Properties predicted by machine learning (not first-principles results)

With ML-r2SCAN+rVV10, we obtain for a film of Co2Si (001) [Pnma] on Ba2ZnN2 (110) [I4/mmm] an interface dipole potential of 2.60 eV.

Calculations on P63/mmc Tb(10-11) on C2/c GdNbO4(010) with ML-r2SCAN+rVV10 yield an interface dipole potential of -0.44 eV.

Calculations on a film of AgAlTe2 (110) [I-42d] on SrTiO3 (100) [Pm-3m], fit 3 with ML-r2SCAN+rVV10 yield an interface dipole potential of 1.24 eV.

Calculations on a film of CuRhO2 (10-11) [R-3m] on AgAlTe2 (103) [I-42d], fit 2 with ML-r2SCAN+rVV10 yield an interface dipole potential of -0.07 eV.

Calculations on a film of YSi (001) [Cmcm] on KMgF3 (100) [Pm-3m] with ML-r2SCAN+rVV10 yield an interface dipole potential of 0.91 eV.

Calculations on a film of V2MoO8 (010) [Cmm2] on Ga2O3 (100) [C2/m] with ML-r2SCAN+rVV10 yield an interface dipole potential of 0.72 eV.

With ML-r2SCAN+rVV10, we obtain for a film of WSi2 (001) [I4/mmm] on ZnTe (110) [F-43m], fit 2 an interface dipole potential of 0.26 eV.

With ML-r2SCAN+rVV10, we obtain for Fm-3m KCl(100) on Cm ScAl3N4(010) [wurtzite (11-20)] an interface dipole potential of -1.34 eV.

Calculations on Pnnm InS(010) on Pnma Sr2Si(001) with ML-r2SCAN+rVV10 yield an interface dipole potential of 3.31 eV.

With ML-r2SCAN+rVV10, we obtain for a film of TiO2 (110) [P4_2/mnm] on Ba3MgNb2O9 (11-20) [P-3m1] an interface dipole potential of 1.39 eV.

With ML-r2SCAN+rVV10, we obtain for a film of HoHg (110) [Pm-3m] on ZnTe (100) [F-43m] an interface dipole potential of -0.88 eV.

With ML-r2SCAN+rVV10, we obtain for a film of IrGe (011) [Pnma] on RbIO3 (11-20) [R3m] an interface dipole potential of 0.89 eV.